Values estimated by a neural network for real and hypothetical materials (not calculations)

crystal & space group & case & method & remark & result \\
\hline
Ca16Al7WSn16 & P1 & - & ML-HSE06 & - & predicted E_g 0.0 eV \\
Ti(0001)/1L antimonene junction & - & - & ML-r2SCAN+rVV10 with HSE06 band edges & this method failed a lab check & barrier height Φ_Bn 0.8 eV \\
monoclinic HfO2 (hafnium dioxide) & P21/c & Nb(Hf) & ML-r²SCAN & further charges may be stable & E(0/−) - E_VBM 4.3 eV \\
Bi(0001) on ZnGa2O4(001) (spinel structure) & - & - & ML-r2SCAN+rVV10 & this method failed a lab check & W_sep 0.5 J/m² \\
amorphous Al0.8Si0.2O1.37N0.15/GaAs interface & - & - & ML-r2SCAN with hybrid band edges & a learned potential made the glass; this method failed a lab check & electron injection barrier 2.4 eV \\
tetragonal YErSe2 & P4/mmm & - & ML-GGA-PBEsol & - & ρ(300 K) 27 micro-ohm cm \\
amorphous Mg–Cu–Y–B (57 at.% Mg, 24 at.% Cu, 15 at.% Y and 4 at.% B) & - & - & ML-r²SCAN & a learned potential made the glass & mass per unit volume 3.4 g/cm^3 \\
tetragonal Ni8Ca & I4/mmm & - & ML-r²SCAN & - & shear modulus of elasticity 70 GPa \\
tetragonal YZn2AgO4 (114) surface & I-42m & - & ML-r2SCAN+rVV10 & - & γ_surf 1.2 J/m² \\
monoclinic LiGdP4O12 (lithium gadolinium tetraphosphate) & C2/c & - & ML-r²SCAN & - & κ_L (avg., isotopically pure, 300 K, r2SCAN-BTE) 2.9 W/(m·K) \\
CrPd4CuGa2 & P4/mmm & - & ML-r²SCAN & - & predicted E_g 0.0 eV \\
amorphous Nb0.68Te0.18Zr0.14Ox & - & - & ML-r2SCAN+rVV10 & a learned potential made the glass & formation energy -2.7 eV per atom \\
NaCa2Si3O8(OH) & P-1 & (100) surface & ML-r²SCAN & - & IP 7.1 eV \\
ScVO2(SeO3)2 & P21/c & (001) surface, from the bulk band edges & ML-HSE06 & - & IP 7.8 eV \\
triclinic SrZrV2O8 & P-1 & at 300 K & ML-r²SCAN & - & lattice thermal conductivity without isotope scattering 2.1 W/(m·K) \\
monoclinic NaCoSc2O5·2H2O & C2/c & - & ML-r²SCAN & - & clamped-ion dielectric permittivity ε(∞) 4.0 \\
tetragonal YSr2S3 & I4/mmm & - & ML-r2SCAN, quasi-harmonic to first order & - & direction-averaged linear expansion coefficient α_L(300 K) computed with the r2SCAN functional 13 10⁻⁶/K \\
trigonal MnZnBr6 & P-31m & - & ML-r2SCAN+U+rVV10 & - & predicted E_g 0.4 eV \\
orthorhombic BaGeAs2 & P2221 & Ba(Ge) & ML-HSE06 & further charges may be stable & E(0/−) - E_VBM 0.3 eV \\
rhombohedral Ag3SmSe3 (01-12) surface & R-3 & - & an ML model of the study of adsorption in HSE06+D4 (starting from r2SCAN+rVV10's structures) & - & adsorption energy ΔE_O calculated with HSE06+D4 2.0 eV \\
trigonal Ni2Pd5Ge6Bi2 & P-3m1 & - & ML-r²SCAN & - & predicted E_g 0.0 eV \\
cubic Ti3YN4 (100) surface & Pm-3m & - & an ML model of the study of adsorption in HSE06 (starting from r2SCAN's structures) & - & energy of adsorption of OH from the Heyd–Scuseria–Ernzerhof (HSE06) functional -1.5 eV \\
rhombohedral V17F32 & R-3 & - & ML-r2SCAN+rVV10 & - & B_0 71 GPa \\
amorphous Zr–As–Te (47 at.% Zr, 4 at.% As and 49 at.% Te) & - & - & ML-r2SCAN with HSE06's shift & a learned potential made the glass; this method failed a lab check & predicted Tauc gap energy E_T 1.9 eV \\